Predictions of a model fitted to DFT for known or invented materials:

We ran ML-r2SCAN on MgHfRhOs (F-43m) and found that its shear modulus is 85 GPa.